Estimates, from a fitted model

# ML-estimated volume per atom V₀ [Å³]; ML-estimated Youngs modulus [GPa]
Al13Rb3S21 | 23.6, 41.1
nickel lead tungsten oxide Ni3PbWO7 | 11.27, 163
NaIn2O2N2H4I | 15.42, 38.1
europium lutetium sulfide EuLu2S4 | 23.2, 92
ordered Si0.75Sn0.25N | 12.16, 235
Nb3IO8 | 14.08, 140
Rb5CrP2O8F2 | 16.81, 55
Ca2Ho2Ge2W3O15 | 12.20, 159